Estimates, from a fitted model

For each compound: ML-estimated band-gap energy [electron-volts]; ML-estimated formation enthalpy [eV/atom]; ML-estimated Debye temperature [K]; ML-estimated thermal conductivity k [W/(m K)]; ML-estimated volume per atom [Å³]
Nb0.36Ta5.64Sb3PO25, 3.99, -2.55, 408, 2.95, 13.62
AgIn3Se4.95S0.05, 1.20, -0.56, 178, 1.15, 27.8
Cmce Ca2.7Ba0.3AlAs3, 1.26, -1.17, 299, 1.35, 25.4
SnSe1.92O0.08, 1.19, -0.44, 180, 3.57, 25.6
Sr2CrRe0.99Br0.01O6, 0.18, -2.59, 468, 3.61, 12.01
Sr1.5Ba0.5CoWO6, 2.40, -2.63, 385, 2.22, 12.77
Y1.7In0.3O3, 5.03, -3.61, 468, 5.2, 14.52
C3.2In0.8N5, 4.28, 0.38, 232, 4.74, 16.18
Lu0.34Dy0.66VO4, 3.63, -3.16, 410, 6.5, 13.28
Ag2Hg0.8Mg0.2S2, 1.47, -0.26, 152, 0.259, 21.0
CaYReH12, 3.23, -0.30, 400, 2.24, 9.44
SrSc2Se4, 1.81, -2.04, 273, 1.85, 24.4
LiCl0.5Br0.5, 7.83, -1.97, 311, 1.65, 19.21
RbCaCl3, 7.86, -2.62, 230, 1.56, 30.3
AgBiSiS4, 1.72, -0.50, 218, 0.56, 22.4
Hf0.1Ti0.9Se2, 0.08, -1.24, 228, 3.03, 22.0